# Properties predicted by machine learning for materials that may not exist

amorphous Ta2O5-doped ZrO2 (4.2 mol% Ta2O5) by ML-r²SCAN+rVV10 (remark: a learned potential made the glass) => mass per unit volume 5.8 g/cc
a-In2O3-SnO2-SiO2 (30.7 mol% In2O3 and 10.5 mol% SiO2, balance SnO2) by ML-r²SCAN+rVV10 (remark: a learned potential made the glass) => mass per unit volume 6.4 g/cc
a-In2O3-Nb2O5-Al2O3-SnO2 (19.8 mol% Nb2O5, 17.9 mol% Al2O3 and 11.3 mol% SnO2, balance In2O3) by ML-r²SCAN+rVV10 (remark: a learned potential made the glass) => mass per unit volume 5.8 g/cc
amorphous Fe76Co19Ti5 by ML-r2SCAN meta-GGA (remark: a learned potential made the glass) => mass per unit volume 7.7 g/cc
amorphous Ti61Ga20La12Hf7 oxide by ML-r²SCAN+rVV10 (remark: a learned potential made the glass) => mass per unit volume 5.0 g/cc
a-SiO2-B2O3-Al2O3-TiO2 (14.7 mol% B2O3, 13.5 mol% Al2O3 and 12.8 mol% TiO2, balance SiO2) by ML-r²SCAN+rVV10 (remark: a learned potential made the glass) => mass per unit volume 2.4 g/cc
a-ZnO-Al2O3-SnO2 (17.6 mol% Al2O3 and 15.3 mol% SnO2, balance ZnO) by ML-r²SCAN+rVV10 (remark: a learned potential made the glass) => mass per unit volume 5.0 g/cc
a-Ge57Te32Sb11 by ML-r²SCAN+rVV10 (remark: a learned potential made the glass) => mass per unit volume 5.5 g/cc
a-Si0.79B0.21OxNy (N/(N+O) = 0.36) by ML-r²SCAN+rVV10 (remark: a learned potential made the glass) => mass per unit volume 2.4 g/cc
a-Ga2O3-HfO2-Al2O3-TiO2 (36.6 mol% HfO2, 10.7 mol% TiO2 and 5.3 mol% Al2O3, balance Ga2O3) by ML-r²SCAN+rVV10 (remark: a learned potential made the glass) => mass per unit volume 6.2 g/cc
a-Te61Sb17Ge12Se10 by ML-r²SCAN+rVV10 (remark: a learned potential made the glass) => mass per unit volume 5.6 g/cc
a-Te56Se27Si11S6 by ML-r²SCAN+rVV10 (remark: a learned potential made the glass) => mass per unit volume 4.8 g/cc